Predictions of a model fitted to DFT (not first-principles results)

Crystal; Symmetry; Theory; Estimated band gap [eV]
Pd₂LaHf; #38; ML-r2SCAN meta-GGA; 0.00
W₂CoMn₂MgF₁₇; #2; ML-r2SCAN+U; 1.93
Ni₃Mn₂NbB₃; #162; ML-r2SCAN meta-GGA; 0.00
Ca4MgZn9Ru; P-3m1; ML-r2SCAN meta-GGA; 0.00